{"compound": "β-Al0.25In0.25Ga1.5O3/β-Al1.25In0.5Ga0.25O3 on β-Al0.5Ga1.5O3(010)", "method": "an ML model of a dielectric-dependent hybrid + spin-orbit coupling", "remark": "this method failed a lab check", "conduction-band edge of β-Al1.25In0.5Ga0.25O3 above that of β-Al0.25In0.25Ga1.5O3 [eV]": 0.39}
{"compound": "Hf3PdC", "space_group": "Cmcm", "method": "ML-r²SCAN", "plasma frequency ω_p [eV]": 2.98}
{"compound": "crystalline TaAlN2 deposited on a-HfO2, with 2 interfacial O atoms per nm²", "method": "ML-r²SCAN", "remark": "a learned potential made the glass", "unrelaxed work of adhesion [J m⁻²]": 3.36}
{"compound": "non-crystalline Fe–Pt–In (46 at.% Fe, 33 at.% Pt and 21 at.% In)", "method": "ML-r²SCAN", "remark": "a learned potential made the glass; the modulus is about 15% above a fully relaxed glass's", "elastic modulus [GPa]": 97}